ML-DFT-HSE06 gives ZnPbMo(PO4)3 (space group R3c) a predicted band gap E_g of 1.90 eV.